Calculated results with some random noise added

According to approximate HSE06, Mg on Hf's site next to Si on Hf's site in HfO2 (Pca21) (remark: some electrons of Mg_Hf–Si_Hf(-4) may be the host's own; Mg_Hf–Si_Hf(-4) may not be converged) has an association energy (Mg_Hf (q = -2) + Si_Hf (q = -2) → (Mg_Hf–Si_Hf) (q = -4), > 0 is attractive) of 0.14 eV.